Surrogate-model predictions

Task: estimate the surrogate HSE06 result for the first-neighbour pair formed by the C_i defect and the Nb-on-Al substitution in alpha-Al2O3.
Answer: binding energy (positive if they attract) (Nb_Al(+1) + C_i(0) → Nb_Al–C_i(+1)) 1.51 eV